Estimates for ideal, clean interfaces

crystal  method  remark  work of separation [J/m²]
Pm-3m HfIr$_{3}$ (110) on P6$_{3}$/mmc PtSn (10-11)  ML-predicted r2SCAN+rVV10  -  3.73
Pnma Cr$_{3}$C (001) on P4$_{2}$/mnm RuO$_{2}$ (101)  ML-predicted r2SCAN+rVV10  -  5.24
I4$_{1}$md TaP (001) on Pnma Co$_{2}$Si (001)  ML-predicted r2SCAN+rVV10  -  4.62
Pnma Ru$_{2}$Si (100) on I4$_{1}$md TaP (103)  ML-predicted r2SCAN+rVV10  -  4.31
Pm-3m TbMg (100) on I4$_{1}$/a HfGeO$_{4}$ (001)  ML-predicted r2SCAN+rVV10  this method failed a lab check: work of separation  3.15
Pnnm NiSb$_{2}$ (101) on Im-3m Cr (110)  ML-predicted r2SCAN+rVV10  -  2.57
I4/mmm ZrH$_{2}$ (101) on P-4m2 Si$_{3}$Ge (210) [diamond structure (310)]  ML-predicted r2SCAN+rVV10  this method failed a lab check: work of separation  1.9
P63/mmc Hf(0001) on Pm-3m MgAg(110)  ML-predicted r2SCAN+rVV10  -  2.69
P6/mmm YCo$_{5}$ (0001) on Pm-3m Ba$_{3}$SnO (111)  ML-predicted r2SCAN+rVV10  -  2.41
P4$_{2}$/nmc Nb$_{4}$O$_{5}$ (100) on Im-3m W (110)  ML-predicted r2SCAN+rVV10  -  3.97
Fm3̄m Tl₂PtCl₆(110)/P4₁2₁2 SiO₂(100) stack  ML-predicted r2SCAN+rVV10  -  1.15
Pm-3m LaPb$_{3}$ (111) on I4$_{1}$/amd YVO$_{4}$ (100)  ML-predicted r2SCAN+rVV10  this method failed a lab check: work of separation  0.94
I-42m Cu$_{2}$ZnGeSe$_{4}$ (001) on P4/nmm PbClF (001)  ML-predicted r2SCAN+rVV10  -  0.42
P2$_{1}$/c MoO$_{2}$ (010) on Pnma LaInO$_{3}$ (110)  ML-predicted r2SCAN+rVV10  this method failed a lab check: work of separation  1.2
Pm-3m YbPd (110) on I-42d CuInS$_{2}$ (101)  ML-predicted r2SCAN+rVV10  this method failed a lab check: work of separation  2.19
P4/mmm MnPt (110) on P6$_{3}$/m Ba$_{4}$Ta$_{2}$O$_{9}$ (0001)  ML-predicted r2SCAN+rVV10  this method failed a lab check: work of separation  0.59
P63/mmc V2GaC(0001) on P6/mmm CoSn(20-21)  ML-predicted r2SCAN+rVV10  -  4.17
I4$_{1}$md TaP (103) on Fm-3m ZrO$_{2}$ (110)  ML-predicted r2SCAN+rVV10  this method failed a lab check: work of separation  1.21
P-6m2 TaN (10-11) on P-3m1 NiTe$_{2}$ (0001)  ML-predicted r2SCAN+rVV10  -  2.52
Fm-3m Ba$_{2}$MgWO$_{6}$ (100) on Pbca ZnSb (100)  ML-predicted r2SCAN+rVV10  -  0.55
P6$_{3}$/mmc Ti$_{2}$AlN (0001) on Im-3m Ta (110)  ML-predicted r2SCAN+rVV10  -  5.23
Cmcm Nb$_{2}$B$_{3}$ (111) on Fm-3m Mg$_{2}$Si (111)  ML-predicted r2SCAN+rVV10  this method failed a lab check: work of separation  1.98
Ta(110) on MoO2(−101) (tugarinovite structure)  ML-predicted r2SCAN+rVV10  this method has passed no lab check, and failed one on pairs that react  3.95
Bi (0001) coating on TeO$_{2}$ (101)  ML-predicted r2SCAN+rVV10  this method failed a lab check: a work of adhesion's change between two substrates  0.27
P-3m1 Hf$_{2}$N$_{2}$S (01-11) on P3$_{1}$21 Te (10-10)  ML-predicted r2SCAN+rVV10  -  0.47
R-3m Sb (0001) on I4/mmm Ba$_{2}$PbO$_{4}$ (110)  ML-predicted r2SCAN+rVV10  this method failed a lab check: work of separation  0.64
Pnnm Pd$_{2}$B (101) on I4/mmm RbAgO (101)  ML-predicted r2SCAN+rVV10  this method failed a lab check: work of separation  0.83
Pm-3m HfIr$_{3}$ (111) on Cmcm ScSi (001)  ML-predicted r2SCAN+rVV10  -  4.1
Fm-3m Pd (111) on P6$_{3}$/mmc MoSe$_{2}$ (0001)  ML-predicted r2SCAN+rVV10  this method failed a lab check: work of separation  1.38
Pm-3m HfIr$_{3}$ (100) on Pnma TiB (001)  ML-predicted r2SCAN+rVV10  -  5.79
Pm-3m VRh$_{3}$ (100) on Pm-3m MgPd (110)  ML-predicted r2SCAN+rVV10  -  3.44
P-3m1 Ni$_{2}$In$_{3}$ (0001) on P6$_{3}$/mmc CuS (0001)  ML-predicted r2SCAN+rVV10  -  1.41